Within ML-r²SCAN with HSE06 band edges, Mo on Mg's site in MgMoO4 (C2/m) (remark: further charges may be stable) is found to have a donor level (0/+1) above Ev of 4.3 eV. Fluorine at the oxygen position in Ba1 Ge1 O6 Te1 (P312) was studied in ML-HSE06 (remark: further charges may be stable), where its donor level (0/+1) above Ev equals 3.8 eV. Within ML-r²SCAN with HSE06 band edges, an oxygen interstitial in Cd1 Cs3 Na4 O12 Pa3 (P1) (remark: further charges may be stable) is found to have a donor level (0/+1) above Ev of 0.7 eV. Nitrogen at the oxygen position in C₁₆H₁₂K₂O₆ (P2₁/c) was studied in ML-r²SCAN+rVV10 with HSE06 band edges (remark: further charges may be stable), where its donor level (0/+1) above Ev equals 0.4 eV. A nitrogen-site vacancy in Li1 N1 Sr1 (P4₂/mmc) was studied in ML-HSE06 (remark: further charges may be stable), where its donor level (0/+1) above Ev equals 1.4 eV. Within ML-r²SCAN with HSE06 band edges, Si on Ga's site in AgMg2GaO4 (I-42m) (remark: further charges may be stable) is found to have a donor level (0/+1) above Ev of 2.5 eV. Within ML-r²SCAN with HSE06 band edges, O vacancy in BaCdOS (P63mc) (remark: further charges may be stable) is found to have a donor level (0/+1) above Ev of 1.7 eV. Fluorine at the oxygen position in Ga2 Mg1 O4 (Imma) was studied in ML-HSE06 (remark: further charges may be stable), where its donor level (0/+1) above Ev equals 4.5 eV. Within ML-r²SCAN+rVV10 with HSE06 band edges, iodine at the tellurium position in Ba1 Te3 (P-42₁m) (remark: further charges may be stable) is found to have a donor level (0/+1) above Ev of 1.0 eV. Neptunium at the lutetium position in Lu1 Te2 Tl1 (R-3m) was studied in ML-DD-RSH-CAM (remark: further charges may be stable), where its donor level (0/+1) above Ev equals 0.0 eV. Magnesium at the yttrium position in Hf3 O12 Y4 (P-1) was studied in ML-DD-RSH-CAM (remark: further charges may be stable), where its donor level (0/+1) above Ev equals 1.8 eV. A hydrogen interstitial in Ba1 Hf2 O5 (Fddd) was studied in ML-HSE06 (remark: further charges may be stable), where its donor level (0/+1) above Ev equals 4.0 eV. Within ML-r²SCAN with HSE06 band edges, interstitial H in MnAlSi (I4mm) (remark: further charges may be stable) is found to have a donor level (0/+1) above Ev of 1.5 eV. Within ML-r²SCAN with HSE06 band edges, magnesium at the indium position in In3 O4 P1 (P6₃) (remark: further charges may be stable) is found to have a donor level (0/+1) above Ev of 0.7 eV. Within ML-HSE06, a scandium-site vacancy in O5 Sc2 Sn1 (C2/c) (remark: further charges may be stable) is found to have a donor level (0/+1) above Ev of 1.5 eV. Aluminum at the germanium position in K₃Ge(OH)S₃·H₂O (P-1) was studied in ML-r²SCAN with HSE06 band edges (remark: further charges may be stable), where its donor level (0/+1) above Ev equals 1.0 eV. S vacancy in LaCuTeS (P21/c) was studied in ML-DD-RSH-CAM (remark: further charges may be stable), where its donor level (0/+1) above Ev equals 0.7 eV. F on Se's site in BaSe3 (P-421m) was studied in ML-HSE06 (remark: further charges may be stable), where its donor level (0/+1) above Ev equals 0.4 eV. Within ML-DD-RSH-CAM, an oxygen-site vacancy in Na3 O3 S1 V1 (P2₁/m) (remark: further charges may be stable) is found to have a donor level (0/+1) above Ev of 3.3 eV. Within ML-r²SCAN with HSE06 band edges, chlorine at the oxygen position in Hg₂P₂O₇·2H₂O (P-1) (remark: further charges may be stable) is found to have a donor level (0/+1) above Ev of 3.1 eV. Nd on Ba's site in BaZrN2 (P4/nmm) was studied in ML-r²SCAN with HSE06 band edges (remark: further charges may be stable; 4f levels left out), where its donor level (0/+1) above Ev equals 2.1 eV. Silver at the strontium position in P2 Si1 Sr1 (Pna2₁) was studied in ML-r²SCAN with HSE06 band edges (remark: further charges may be stable), where its donor level (0/+1) above Ev equals 0.1 eV. Within ML-HSE06, nitrogen at the oxygen position in Bi6 O15 P2 Zn1 (C2) (remark: further charges may be stable) is found to have a donor level (0/+1) above Ev of 0.4 eV. Within ML-r²SCAN with HSE06 band edges, antisite silicon on the copper sublattice in Cu4 In2 Mg1 S6 Si3 (R-3m) (remark: further charges may be stable) is found to have a donor level (0/+1) above Ev of 1.0 eV.